Estimates, from a fitted model

# ML-estimated bulk modulus [GPa]; ML-estimated Debye temperature [K]; ML-estimated thermal conductivity [W/(m K)]
CaF3Na: 57, 460, 3.7
CaRbBr3: 17.7, 160, 0.8
CeInP2: 73, 290, 3.5
Al4C: 112, 630, 21
Hf3Si0.8Ge0.2C2: 191, 450, 25
Rb2TiW3O12: 76, 320, 1.4
HoCr0.85Fe0.15O3: 199, 510, 3.4
W3B: 356, 430, 30